Q: What does ML-HSE06 with spin–orbit coupling give for the interface of Ge0.9375Sn0.0625 with GaAs0.8125Sb0.1875 on Si0.25Ge0.75(110) (remark: this method failed a lab check)?
A: The valence band lineup (Ge0.9375Sn0.0625 measured from GaAs0.8125Sb0.1875) is 0.4 eV.

Task: estimate the ML-HSE06 with spin–orbit coupling result for In0.5Ga0.5P/GaAs0.6875Sb0.3125 on GaP(001) (remark: this method failed a lab check).
Answer: valence band lineup (In0.5Ga0.5P measured from GaAs0.6875Sb0.3125) -1.0 eV

Task: estimate the ML-HSE06 with spin–orbit coupling result for the interface of Al0.375Ga0.625P0.5Sb0.5 with Si0.1875Ge0.78125Sn0.03125 on Si(001) (remark: this method failed a lab check).
Answer: valence band lineup (Al0.375Ga0.625P0.5Sb0.5 measured from Si0.1875Ge0.78125Sn0.03125) -0.2 eV

Q: What does ML-HSE06 with spin–orbit coupling give for the interface of Al0.9375Ga0.0625Sb with AlAs0.3125Sb0.6875 on GaSb(001) (remark: this method failed a lab check)?
A: The valence band lineup (Al0.9375Ga0.0625Sb measured from AlAs0.3125Sb0.6875) is 0.1 eV.

Task: estimate the ML-HSE06 with spin–orbit coupling result for the interface of InAs with GaP0.125Sb0.875 on In0.25Al0.75As(001) (remark: this method failed a lab check).
Answer: valence band lineup (InAs measured from GaP0.125Sb0.875) -0.6 eV

Q: What does ML-HSE06 with spin–orbit coupling give for the interface of GaAs0.125Sb0.875 with In0.1875Al0.125Ga0.6875Sb on GaSb(001) (remark: this method failed a lab check)?
A: The valence band lineup (GaAs0.125Sb0.875 measured from In0.1875Al0.125Ga0.6875Sb) is 0.0 eV.

Q: What does ML-HSE06 with spin–orbit coupling give for the interface of Al0.125Ga0.875Sb with In0.3125Al0.6875As0.3125Sb0.6875 on InAs(001) (remark: this method failed a lab check)?
A: The valence band lineup (Al0.125Ga0.875Sb measured from In0.3125Al0.6875As0.3125Sb0.6875) is 0.4 eV.

Q: What does ML-HSE06 with spin–orbit coupling give for the interface of In0.5Ga0.5As0.25P0.75 with Si0.59375Ge0.40625 on Ge(110) (remark: this method failed a lab check)?
A: The valence band lineup (In0.5Ga0.5As0.25P0.75 measured from Si0.59375Ge0.40625) is -0.4 eV.

Q: What does ML-HSE06 with spin–orbit coupling give for the interface of GaP0.25Sb0.75 with MgSe0.9375Te0.0625 on InP(001) (remark: this method failed a lab check)?
A: The valence band lineup (GaP0.25Sb0.75 measured from MgSe0.9375Te0.0625) is 2.1 eV.

Task: estimate the ML-HSE06 with spin–orbit coupling result for the interface of In0.3125Ga0.6875As with Hg0.6875Cd0.3125Se on InP(110) (remark: this method failed a lab check).
Answer: valence band lineup (In0.3125Ga0.6875As measured from Hg0.6875Cd0.3125Se) 0.1 eV

Task: estimate the ML-HSE06 with spin–orbit coupling result for the interface of Si0.71875Ge0.28125 with Si on Si0.03Ge0.97(001) (remark: this method failed a lab check).
Answer: valence band lineup (Si0.71875Ge0.28125 measured from Si) 0.1 eV

Task: estimate the ML-HSE06 with spin–orbit coupling result for the interface of Hg0.25Zn0.625Cd0.125S with In0.5625Ga0.4375As0.375P0.625 on GaAs(001) (remark: this method failed a lab check).
Answer: valence band lineup (Hg0.25Zn0.625Cd0.125S measured from In0.5625Ga0.4375As0.375P0.625) -1.0 eV